Properties predicted by machine learning for known or invented materials

We ran ML-r²SCANh on Zr₅Ti₇O₂₄ [P2, No. 3] and found that its electronic permittivity is 5.3.

When SrFeOSe [Cmc2₁, No. 36] is calculated with ML-r²SCANh, the electronic permittivity is 4.9.